Estimates, from a fitted model

Table. ML-estimated band-gap energy [eV].
HSmSe2 is 2.17
Cd<sub>0.86</sub>Ga<sub>0.14</sub>O is 2.51
Cs<sub>2</sub>AgIn<sub>0.5</sub>Sb<sub>0.5</sub>Br<sub>6</sub> is 2.24
HgIF<sub>7</sub> is 4.06
Na<sub>2</sub>Al<sub>2</sub>GeSe<sub>6</sub> is 2.75
BaBi2Te5O14 is 3.30
K<sub>2</sub>LiInCl<sub>6</sub> is 4.89
Cu<sub>0.5</sub>GePb<sub>1.75</sub>S<sub>1.2</sub>Se<sub>2.8</sub> is 1.16
Rb<sub>3</sub>Ga<sub>3</sub>Se<sub>20</sub>Ge<sub>7</sub> is 2.28
Si<sub>0.02</sub>In<sub>2</sub>Ge<sub>0.98</sub>Se is 0.58
BaLi<sub>2</sub>Si<sub>0.94</sub>Ge<sub>0.06</sub>S<sub>4</sub> is 4.09
Ag<sub>0.386</sub>Cu<sub>1.544</sub>Zn<sub>0.98</sub>Si<sub>1.03</sub>Se<sub>4</sub> is 2.19
LaFeY<sub>2</sub>O<sub>6</sub> is 2.41
PbTe<sub>0.6</sub>Se<sub>0.2975</sub>Si<sub>0.0525</sub>S<sub>0.05</sub> is 0.38
Rb<sub>3</sub>NaBi<sub>2</sub>W<sub>4</sub>O<sub>17</sub> is 3.29
Cr<sub>1.14</sub>Fe<sub>0.86</sub>O<sub>3</sub> (R-3c) is 1.82